formula; symmetry; functional; result
Zr4As2O13; C2; ML-r²SCAN; hole effective mass 4.7 m_e
CuCrTiS4; Cm; ML-r²SCAN; electron band mass 0.90 m_e